Surrogate-model predictions

{"compound": "monoclinic ZrO2", "system": "complex of beryllium at a zirconium site and a copper interstitial", "method": "surrogate HSE06", "remark": "shallow levels aren't counted", "energy of the +1/0 transition above the valence band top [eV]": 1.2}
{"compound": "diamond (C)", "system": "vanadium in an interstitial position next to a substitutional selenium impurity", "method": "ML-predicted HSE06 hybrid DFT", "association energy for Fermi energy at the conduction band edge (positive = bound) [eV]": 2.76}
{"compound": "θ-Al2O3", "space_group": "C2/m", "system": "Be_Al-In_Al pair", "method": "ML-HSE06", "binding energy (positive if they attract) (Fermi level at the valence band's top) [eV]": 0.12}
{"compound": "zinc-blende InP", "system": "S on the P site paired with a Sr_In substitution", "method": "surrogate HSE06", "binding energy (positive if they attract) (S_P(+1) + Sr_In(-1) → S_P–Sr_In(0)) [eV]": 0.65}
{"compound": "wurtzite GaN", "system": "interstitial H next to interstitial Ni", "method": "ML-HSE06", "remark": "shallow levels aren't counted", "thermodynamic charge transition level (+3/+2) from the valence band [eV]": 0.28}
{"compound": "wurtzite ZnO", "space_group": "P63mc", "system": "iron on the zinc site paired with titanium in place of one zinc atom", "method": "surrogate HSE06", "defect-pair binding energy for Fe_Zn(+1) + Ti_Zn(+2) → Fe_Zn–Ti_Zn(+3) [eV]": -0.81}
{"compound": "BAs", "space_group": "F-43m", "system": "Mn on B moving with a neighbouring V_B with charge 0, zinc-blende", "method": "ML-HSE06", "rate-limiting migration barrier [eV]": 3.72}
{"compound": "beta-Ga2O3", "system": "F replacing an O atom paired with a Co atom at an interstitial site", "method": "surrogate HSE06", "energy lowering upon pairing, F_O(+1) + Co_i(+2) → F_O–Co_i(+3) [eV]": -0.87}
{"compound": "bulk 2H-WSe2", "system": "Nb occupying one W site and the Fe interstitial on neighbouring sites", "method": "ML-predicted HSE06", "complex binding energy, Nb_W(-1) + Fe_i(+1) → Nb_W–Fe_i(0) [eV]": 0.46}
{"compound": "wurtzite BeO", "system": "Lu-on-Be substitution directly beside an extra F atom between lattice sites", "method": "ML-predicted HSE06", "pair binding energy (Lu_Be(+1) + F_i(+1) → Lu_Be–F_i(+2)) [eV]": 0.02}
{"compound": "monoclinic HfO2", "system": "Mn substituting for Hf and interstitial F side by side", "method": "surrogate HSE06", "binding energy, neutral complex from neutral partners [eV]": 0.79}
{"compound": "Si2N2O", "space_group": "Cmc21", "system": "interstitial B diffusion, orthorhombic, charge +1", "method": "ML-predicted r2SCAN", "long-range migration barrier [eV]": 1.36}
{"compound": "4H-SiC", "system": "nearest-neighbor pair of interstitial H and substitutional Al on the C sublattice", "method": "ML-HSE06", "binding energy (positive if they attract) (Al_C(-1) + H_i(-1) → Al_C–H_i(-2)) [eV]": -0.32}
{"compound": "beta-Si3N4", "space_group": "P63/m", "system": "Hf_Si substitution next to Sn in place of one Si atom", "method": "ML-HSE06", "binding energy at E_F = the conduction band's bottom [eV]": -1.29}
{"compound": "SiGe, ordered as zinc blende (the real alloy is random)", "system": "nearest-neighbor pair of Zn replacing a Si atom and Zn substituting for Ge", "method": "ML-predicted HSE06", "energy released by the reaction Zn_Ge(-2) + Zn_Si(0) + h⁺ → Zn_Ge–Zn_Si(-1) [eV]": 0.73}
{"compound": "zinc-blende GaAs", "space_group": "F-43m", "system": "Ga_As-Mg_Ga complex", "method": "ML-predicted HSE06", "neutral-state association energy [eV]": 0.9}